- ScZn₁₂/6H-SiC (0001) contact: ML-r²SCAN with HSE06 band edges (remark: this method failed a lab check) electron injection barrier 1.2 eV
- VPt3 on F-terminated diamond(001): ML-r²SCAN with HSE06 band edges (remark: this method failed a lab check) electron injection barrier 1.4 eV
- LaPd5 on 3C-SiC(110): ML-r²SCAN with HSE06 band edges (remark: this method failed a lab check) electron injection barrier 0.6 eV
- TiSb on H-terminated diamond(110): ML-r²SCAN with HSE06 band edges (remark: this method failed a lab check) electron injection barrier 4.9 eV
- TaRh3 on InAlAs2(001): ML-r²SCAN with HSE06 band edges (remark: this method failed a lab check) electron injection barrier 0.7 eV
- WB2 on c-BN(001): ML-r²SCAN with HSE06 band edges (remark: this method failed a lab check) electron injection barrier 2.7 eV
- NbCrN/6H-SiC (0001) contact: ML-r²SCAN with HSE06 band edges (remark: this method failed a lab check) electron injection barrier 1.0 eV
- FePt/diamond (001) contact: ML-r²SCAN with HSE06 band edges (remark: this method failed a lab check) electron injection barrier 4.4 eV
- TiAl₃/AlSb (001) contact: ML-r²SCAN with HSE06 band edges (remark: this method failed a lab check) electron injection barrier 0.9 eV
- TaPt₃/SiGe (001) contact: ML-r²SCAN with HSE06 band edges (remark: this method failed a lab check) electron injection barrier 0.7 eV
- Pt₅Ga₃/Si (001) contact, with B segregation: ML-r²SCAN with HSE06 band edges (remark: this method failed a lab check) electron injection barrier 0.8 eV
- PtIn2 on Si(111): ML-r²SCAN with HSE06 band edges (remark: this method failed a lab check) electron injection barrier 0.7 eV
- HfIr3 on diamond(111): ML-r²SCAN with HSE06 band edges (remark: this method failed a lab check) electron injection barrier 4.3 eV
- VNi₂Ga/Ge (110) contact: ML-r²SCAN with HSE06 band edges (remark: this method failed a lab check) electron injection barrier 0.5 eV
- Ti₂Cu₃/β-Ga₂O₃ (100) contact: ML-r²SCAN with HSE06 band edges (remark: this method failed a lab check) electron injection barrier 0.1 eV
- Er3Si5 on GaN(10-10): ML-r²SCAN with HSE06 band edges (remark: this method failed a lab check; 4f levels left out) electron injection barrier 0.7 eV